Estimated by a model fitted to DFT

## P6422 TaSi2(0001) on I4/mmm Sr4As2O(101)
ML-predicted r²SCAN+rVV10 results
remark: this method failed a lab check: work of separation
work of separation: 1.39 J/m^2

## I4/mcm Ta2B (101) covered by Fm-3m InTe (110)
ML-predicted r²SCAN+rVV10 results
work of separation: 2.31 J/m^2

## Pm-3m HoHg(110) on P63/mmc AlTi4N3(0001)
ML-predicted r²SCAN+rVV10 results
work of separation: 3.18 J/m^2

## Pm-3m SrTiO3(100) on P4/nmm BaZrN2(001)
ML-predicted r²SCAN+rVV10 results
work of separation: 1.4 J/m^2

## Pm-3m HoTl(110) on Pnma NiSi(011)
ML-predicted r²SCAN+rVV10 results
work of separation: 2.77 J/m^2

## R-3m Bi4Te3 (10-11) covered by Fm-3m Cu (111)
ML-predicted r²SCAN+rVV10 results
remark: this method failed a lab check: work of separation
work of separation: 1.6 J/m^2

## I-42m Cu2CdGeTe4 (001) covered by Fm-3m LiF (100)
ML-predicted r²SCAN+rVV10 results
work of separation: 0.24 J/m^2

## Cmcm TiSi2(021) on Fm-3m Pt(100)
ML-predicted r²SCAN+rVV10 results
work of separation: 5.05 J/m^2